Estimates, from a fitted model

# ML-estimated ΔH_f [eV/atom]; ML-estimated Debye temperature [K]; ML-estimated thermal conductivity [W/(cm K)]; ML-estimated bulk modulus [GPa]; ML-estimated melting point [kelvin]
Ga7S10 (R32) = -1.05 299 0.0240 41 1334
BaO<sub>5</sub>Zn<sub>4</sub> = -2.03 374 0.0292 110 1821
TmO3Rh = -2.52 419 0.0467 200 2044
MgPtTi<sub>2</sub> = -0.53 307 0.188 120 1628
lutetium oxide fluoride = -4.18 380 0.057 150 2412
Be<sub>3</sub>Ca<sub>6</sub>P<sub>2</sub>Sb<sub>4</sub> = -0.89 313 0.0198 50 1483
CsSm<sub>7</sub>Te<sub>11</sub> = -1.63 172 0.0073 38 1693
H<sub>6</sub>MoO<sub>7</sub>Zn = -1.36 336 0.0145 32 639
Ag<sub>2</sub>EuSe<sub>4</sub>Sn = -0.80 158 0.0053 39 1103
Li<sub>2</sub>O<sub>5</sub>ReTi = -2.42 515 0.0294 120 1479
CaPdSn<sub>4</sub> = -0.53 206 0.158 65 904
Mn<sub>3</sub>Si<sub>4</sub> = -0.29 700 0.098 160 1508
P<sub>2</sub>Te<sub>3</sub> = 0.04 176 0.0165 28 642
Sr<sub>0.04</sub>Ba<sub>1.96</sub>LaTaO<sub>6</sub> = -3.41 325 0.0171 130 2521
Cl<sub>4</sub>CuK<sub>2</sub> (P4/mmm, tetragonal) = -1.65 190 0.0133 18 674
H<sub>6</sub>O<sub>7</sub>PdS = -1.10 306 0.0229 24 518